Estimates from a network trained on simulations for real and hypothetical materials.

- Al<sub>2</sub>ZnGeN<sub>4</sub> (Pna2<sub>1</sub>): ML-r²SCAN predicted smallest direct gap 3.6 eV